| Formula | Symmetry | Case | Functional | Remark | Result |
|---|---|---|---|---|---|
| ZnYAsO | P4/nmm | sodium in an interstitial position | an ML model of the study of a defect (r²SCAN, against HSE06's band edges) | further charges may be stable | ΔHf of the defect at EF = E_VBM + Eg/2 in its most favorable growth limit 2.28 eV |
| PdMgSm₂O₆ | P2₁/c | thulium substitutional on palladium | an ML model of the study of a defect (r²SCAN, against HSE06's band edges, with one trapped carrier's self-interaction removed) | further charges may be stable | ΔHf of the defect at EF = E_VBM + Eg/2 in its most favorable growth limit 1.28 eV |
| Ag₃BS₃ | C2/c | strontium substitutional on silver, growth conditions giving the lowest defect formation energy | ML-r²SCAN+rVV10 with HSE06 band edges | further charges may be stable | midgap formation energy 1.34 eV |
| BeMg₃S₄ | P4̄3m | beryllium on the sulfur site, growth conditions giving the lowest defect formation energy | ML-r²SCAN+rVV10 with HSE06 band edges | further charges may be stable | midgap formation energy 2.95 eV |